Neural-network predictions for possibly hypothetical materials:

crystal  space group  method  Debye temperature (Θ_D) [K]
LiBS2  R3c  ML-r2SCAN meta-GGA  288